Rough figures, taken from calculations and perturbed at random

formula	system	method	remark	result
wurtzite AlN	Y on the Al sublattice paired with Li occupying one Al site at nearest-neighbour distance	approximate HSE06	the host may rearrange around Li_Al–Y_Al(+1)	charge-conserving binding energy for Li_Al(+1) + Y_Al(0) → Li_Al–Y_Al(+1) 1.03 eV
wurtzite GaN	V_Ga vacancy beside an As atom occupying a N site	approximate HSE06	As_N–v_Ga(0) can rearrange into a lower defect; As_N–v_Ga can rearrange into a lower defect	binding energy (positive if they attract) (between neutral defects) 3.71 eV